| formula | symmetry | case | functional | result |
|---|---|---|---|---|
| As2Te2S | R-3m | - | ML-DFT (r2SCAN) | hole effective mass 0.34 m_0 |
| monoclinic Rb₂Ag₃Br₅ | C2/m | - | ML-r2SCAN+rVV10 | hole effective mass 1.53 m_0 |
| monoclinic Rb₂Na₂SnPbBr₈ | P2₁/c | - | ML-r2SCAN+rVV10 | hole effective mass 1.11 m_0 |
| monoclinic PbBiCl₇ | P2₁ | - | ML-DFT (r2SCAN) | hole effective mass 4.1 m_0 |
| orthorhombic Cs₈Na₃LiSc₄As₈ | Ibam | - | ML-r2SCAN+rVV10 | hole effective mass 1.52 m_0 |
| orthorhombic CdAlAsSe | Amm2 | - | ML-r2SCAN+rVV10, averaged at 300 K | mean hole effective mass m_h* 0.51 m_0 |
| Mg2VNiRh2O8 | P4122 | - | ML-r2SCAN+U | hole effective mass 6.4 m_0 |
| Sn6TaOF15 | Cc | - | ML-DFT (r2SCAN) | hole effective mass 6.6 m_0 |
| Cs2PbCdO4 | I-4 | - | ML-DFT (r2SCAN) | hole effective mass 2.59 m_0 |
| monoclinic LiCS₂ | P2/m | - | ML-DFT (r2SCAN) | hole effective mass 0.98 m_0 |
| tetragonal AcCd₄Co₄AsO₁₆ | P4̄2m | - | ML-r2SCAN+U | hole effective mass 4.6 m_0 |
| RbHS2O7 | P21/c | - | ML-DFT (r2SCAN) | hole effective mass 27.9 m_0 |
| orthorhombic B₃TaO₇ | Cmcm | carriers: both | ML-HSE06 with spin-orbit coupling where it matters, averaged at 300 K, over all directions | average effective mass of holes with the HSE06 hybrid functional 1.69 m_0 |
| monoclinic SnTeO₄ | P2/c | - | ML-r2SCAN+U | hole effective mass 1.45 m_0 |
| rhombohedral Cs₂Rb₂TaNbF₁₄ | R3̄ | - | ML-DFT (r2SCAN) | hole effective mass 39 m_0 |
| rhombohedral sodium metathioantimonite (NaSbS₂) | R3 | - | ML-DFT (r2SCAN) | hole effective mass 0.99 m_0 |
| B2(CN2)3 | R-3c | - | ML-DFT (r2SCAN) | hole effective mass 3.4 m_0 |
| monoclinic Li₂Y₉Hf₄SiGe₂ | Cc | - | ML-HSE06 with spin-orbit coupling where it matters, averaged at 300 K, over all directions | average effective mass of holes with the HSE06 hybrid functional 2.17 m_0 |
| FrNaTlSb | R3m | - | ML-r2SCAN+rVV10 | hole effective mass 0.82 m_0 |
| SrInCuO2(BO3) | P4bm | - | ML-DFT (r2SCAN) | hole effective mass 0.90 m_0 |
| Na2K2OsO4 | C2/m | - | ML-DFT (r2SCAN) | hole effective mass 21.8 m_0 |
| rhombohedral SrLaPSe | R3m | - | ML-r2SCAN+rVV10 | hole effective mass 0.94 m_0 |
| orthorhombic BOBr | Pnma | - | ML-DFT (r2SCAN) | hole effective mass 2.10 m_0 |
| C8H7CdFO6 | P-1 | - | ML-r2SCAN+rVV10 | hole effective mass 9.6 m_0 |